# Machine-learning estimates (not first-principles results)

With ML-r²SCAN, we obtain for Zn4La12Sb3O3(110) surface (space group #129) a surface energy of 0.84 J/m2. Calculations on amorphous Sb13As24Se38S25 with an ML model of a learned potential yield a density of 4.09 g/cm³.